At the ML-HSEsol level, MgBeTe2 in Pna21 shows a high-frequency dielectric constant ε$_∞$ of 5.92.